Estimates, from a fitted model

# ML-estimated average volume per atom [Å³]; ML-estimated formation enthalpy per atom [eV/atom]
La3 O2 Sr7 [Cmmm] 37 -1.1
Pt4 Sm1 Sn2 19.1 -0.8
As4 Cl12 Cu3 Rb2 [C2/m] 26 -1.0
Ge1 La2 Mg1 O6 [P21/c] 11.8 -3.2
As2 C1 Li2 Na1 O7 Tb1 13.0 -2.2
Ge2 In1 Li3 O7 11.3 -2.1
Ba4 P4 Zr1 32 -1.3
K2SrNiB6O12 12.0 -2.6